According to ML-r2SCAN+U, monoclinic SnB2O4 (#14) has an estimated band gap volume deformation potential of 1.5 eV.